Machine-learning estimates, not calculations

chalcopyrite AgGaTe₂(110)/chalcopyrite ZnSnSb₂(110) | estimated r²SCAN+rVV10 | separation work: 1.02 J/m^2
tetragonal FePd(001)/NiAs-type RhTe(101̄1) | estimated r²SCAN+rVV10 | separation work: 3.19 J/m^2
cubic TmAu(110)/bcc Cr(110) | estimated r²SCAN+rVV10 | separation work: 2.86 J/m^2
TiN(001) on α-silicon nitride-structured Si₃N₄(101̄0) | estimated r²SCAN+rVV10 (remark: this method failed its lab check) | ideal work of separation (W_sep): 1.67 J/m^2